Estimates, from a fitted model

At 300 K, Cr1.94S0.06O3 (R-3c, #167) has an ML-estimated elastic constant c44 of 161 GPa.